Estimated by a model fitted to DFT

At the ML-predicted HSE level, Sc on Si's site next to vanadium (V, which isn't a vacancy) on C's site in 4H-SiC (P63mc) shows a binding energy (positive if they attract) (between neutral defects) of 2.46 eV. At the ML-HSE level, P replacing Hf adjacent to F replacing O in polar orthorhombic HfO₂ (Pca2₁) shows a binding energy (positive if they attract) (Fermi level at the conduction band's bottom) of 1.75 eV.